Compound; Symmetry; Theory; Incompressibility [GPa]
monoclinic cadmium magnesium oxide Cd₂Mg₃O₈; #12; ML-r2SCAN+U; 119
monoclinic Lu-Ni-Au compound LuNi₄Au; #6; ML-DFT (r2SCAN); 163
rhombohedral In-Co-Ir-Pt compound In₁₂Co₃IrPt₆; #166; ML-DFT (r2SCAN); 121
tetragonal Ba₂Sr₃O₄Br₂; #139; ML-DFT (r2SCAN); 44.8
NdZr5UN8; Pnma; ML-DFT (r2SCAN); 221
cubic iron copper aluminum carbide Fe₆CuAlC; #216; ML-DFT (r2SCAN); 166
tetragonal strontium palladium gold nitride Sr₂PdAuN; #123; ML-DFT (r2SCAN); 68
orthorhombic CaZr₃Ga₂Pt₂₀Au₆; #44; ML-DFT (r2SCAN); 202
tetragonal Rh₅AsP₂; #139; ML-DFT (r2SCAN); 134
hexagonal Fe₂WB₂C₂; #187; ML-DFT (r2SCAN); 291
tetragonal Al-Cu-Pb compound Al₄CuPb; #139; ML-DFT (r2SCAN); 68
Li5Mo7N12; Pmma; ML-DFT (r2SCAN); 232
tetragonal Sc₄In₃Cu₇Ag₃Sn₃; #121; ML-DFT (r2SCAN); 97
orthorhombic yttrium silver germanide Y₂Ag₃Ge₅; #36; ML-DFT (r2SCAN); 83
trigonal Cs-Ir-In-Ga compound CsIr₃In₄Ga₂; #156; ML-r2SCAN+rVV10; 47.5
cubic strontium aluminum osmium oxide Sr₂AlOsO₆; #225; ML-DFT (r2SCAN); 190